Estimated by a model fitted to DFT

compound  method  remark  work of separation [J/m²]
CoAl(110) on Ga2O3(010) (β-gallia structure)  ML-estimated r²SCAN+rVV10  this method failed a lab check: a work of adhesion's change between two substrates  2.61
hexagonal Sm(0001)/D022 NbGa3(101) junction  ML-estimated r²SCAN+rVV10  -  2.92
orthorhombic ScGe(010)/tetragonal PbTiO3(100) junction  ML-estimated r²SCAN+rVV10  this method failed a lab check: work of separation  2.49
P41212 Ti5Si4(001) on P4/mmm TiAlN2(001) [rock salt (100)]  ML-estimated r²SCAN+rVV10  -  2.92
hexagonal NbN(10-10)/tetragonal SrNb4O6(001) junction  ML-estimated r²SCAN+rVV10  -  2.07
trigonal Ag2F(10-10)/cubic Fe3O4(110) junction  ML-estimated r²SCAN+rVV10  -  1.65
tetragonal Zr5Te4(110)/rhombohedral Bi4Se3(0001) junction  ML-estimated r²SCAN+rVV10  -  0.69
fcc Au(110)/cubic ZrRu(111) junction  ML-estimated r²SCAN+rVV10  -  3.68
α2-Ti3Al(10-10)/fcc Pd(111) junction  ML-estimated r²SCAN+rVV10  -  5.36
tetragonal PbF4(001)/trirutile MgTa2O6(100) junction  ML-estimated r²SCAN+rVV10  -  0.94
cubic RhSi(111)/trigonal Sb2Te(0001) junction  ML-estimated r²SCAN+rVV10  -  1.75
tetragonal WB(112)/orthorhombic KO(111) junction  ML-estimated r²SCAN+rVV10  this method failed a lab check: work of separation  0.6
orthorhombic YSi(001)/cubic TmAu(110) junction  ML-estimated r²SCAN+rVV10  -  1.97
Fd-3m NdMg2(100) on P3121 BaZnO2(01-12)  ML-estimated r²SCAN+rVV10  this method failed a lab check: work of separation  1.85
MoSi2(110) with a Hf(0001) overlayer  ML-estimated r²SCAN+rVV10  this method has passed no lab check, and failed one on pairs that react  4.34
bcc Mo(100)/cubic ScPt3(100) junction  ML-estimated r²SCAN+rVV10  -  4.75
bcc Cr(110)/α-Ge3N4(10-10) junction  ML-estimated r²SCAN+rVV10  this method failed a lab check: work of separation  4.01
cubic BaSnO3(100)/tetragonal InGaP2(100) [zincblende (110)] junction  ML-estimated r²SCAN+rVV10  -  1.12
tetragonal Ba2HfS4(001)/trigonal BeF2(01-11) junction  ML-estimated r²SCAN+rVV10  -  0.62
pyrochlore Bi2Ru2O7(111)/rhombohedral SrSn2As2(0001) junction  ML-estimated r²SCAN+rVV10  -  1.01
monoclinic TaSe3(10-1)/orthorhombic W2C(101) junction  ML-estimated r²SCAN+rVV10  -  1.9
tetragonal Pd4S(110)/hexagonal WC(10-10) junction  ML-estimated r²SCAN+rVV10  -  3.53
VSi2(0001) with a Sr(111) overlayer  ML-estimated r²SCAN+rVV10  this method has passed no lab check, and failed one on pairs that react  1.55
cubic NaCl(100)/monoclinic PbTi3O7(001) junction  ML-estimated r²SCAN+rVV10  -  0.41
rhombohedral MoB2(01-12)/cubic LaSb(100) junction  ML-estimated r²SCAN+rVV10  -  1.87
CsCl-type NdCd(111)/tetragonal MoSi2(001) junction  ML-estimated r²SCAN+rVV10  -  2.7
orthorhombic ZrGeTe4(010)/half-Heusler ThNiSn(110) junction  ML-estimated r²SCAN+rVV10  -  1.17
orthorhombic V2C(010)/monoclinic NbAs2(001) junction  ML-estimated r²SCAN+rVV10  -  3.93
B2 YAg(110)/orthorhombic Rb2ZnCl4(010) junction  ML-estimated r²SCAN+rVV10  this method failed a lab check: work of separation  0.51
rhombohedral B13C2(01-12)/orthorhombic perovskite NaMgF3(001) junction  ML-estimated r²SCAN+rVV10  this method failed a lab check: work of separation  1.63
P-6m2 MoP(0001) on R-3m KErTe2(0001)  ML-estimated r²SCAN+rVV10  this method failed a lab check: work of separation  0.54
anti-ThCr2Si2-type Gd2BiO2(001)/cubic PtP2(100) junction  ML-estimated r²SCAN+rVV10  this method failed a lab check: work of separation  2.76